Ga2Cr3O8 (space group Cmce, no. 64) by ML-r²SCAN → ΔEf -2.2 eV atom⁻¹
K4NdHf3V3CN10 (space group P-1, no. 2) by ML-r²SCAN → shear modulus μ 49 GPa